Values estimated by a neural network (not simulated directly).

B2 PrHg(100) grown on cubic AlAs(100) / ML-r2SCAN+rVV10 (remark: this method failed a lab check) / W$_{sep}$ 2.43 J m⁻²
bct In(101) grown on orthorhombic perovskite BaPbO$_{3}$(121) / ML-r2SCAN+rVV10 (remark: this method failed a lab check) / W$_{sep}$ 2.17 J m⁻²
hexagonal Hf$_{5}$Si$_{3}$(0001) grown on 3C-Ag(111) / ML-r2SCAN+rVV10 (remark: this method failed a lab check) / W$_{sep}$ 2.68 J m⁻²
Pcca BiGaO3(010) on P42/mnm MgSb2O6(100) / ML-r2SCAN+rVV10 (remark: this method failed a lab check) / W$_{sep}$ 0.35 J m⁻²
matlockite-type NdOCl(001) grown on orthorhombic Sr$_{2}$Si(001) / ML-r2SCAN+rVV10 (remark: this method failed a lab check) / W$_{sep}$ 0.40 J m⁻²
Fm-3m GeTe(110) on P42/mnm SnO2(100) / ML-r2SCAN+rVV10 (remark: this method failed a lab check) / W$_{sep}$ 0.73 J m⁻²
FeB-type TiB(001) grown on rhombohedral GeTe(11$\bar{2}$0) / ML-r2SCAN+rVV10 (remark: this method failed a lab check) / W$_{sep}$ 2.57 J m⁻²
tetragonal Bi$_{2}$O$_{2}$Se(101) grown on cubic Sc$_{2}$O$_{3}$(100) / ML-r2SCAN+rVV10 (remark: this method failed a lab check) / W$_{sep}$ 1.41 J m⁻²
Fm-3m Pt(111) on Pnma LaBO3(100), fit 4 / ML-r2SCAN+rVV10 (remark: this method failed a lab check) / W$_{sep}$ 1.19 J m⁻²
rhombohedral Sb$_{2}$Te$_{3}$(0001) grown on D0a Cu$_{3}$Al(100) / ML-r2SCAN+rVV10 (remark: this method failed a lab check) / W$_{sep}$ 0.89 J m⁻²
I4/mcm CuAl2(101) on Fm-3m CaS(100) / ML-r2SCAN+rVV10 (remark: this method failed a lab check) / W$_{sep}$ 0.68 J m⁻²
Fm-3m TaN(100) on Im-3m Li(100) / ML-r2SCAN+rVV10 (remark: this method failed a lab check) / W$_{sep}$ 1.64 J m⁻²
cubic CeO$_{2}$(111) grown on fcc Cu(111), coincidence cell 2 / ML-r2SCAN+rVV10 (remark: this method failed a lab check) / W$_{sep}$ 1.47 J m⁻²
cubic Mg$_{3}$NF$_{3}$(100) grown on tetragonal BaTiO$_{3}$(100) / ML-r2SCAN+rVV10 (remark: this method failed a lab check) / W$_{sep}$ 2.59 J m⁻²
tetragonal FeF$_{2}$(001) grown on face-centered cubic Au(111) / ML-r2SCAN+rVV10 (remark: this method failed a lab check) / W$_{sep}$ 1.17 J m⁻²
face-centered cubic Au(111) grown on B1 LiF(100), coincidence cell 2 / ML-r2SCAN+rVV10 (remark: this method failed a lab check) / W$_{sep}$ 0.41 J m⁻²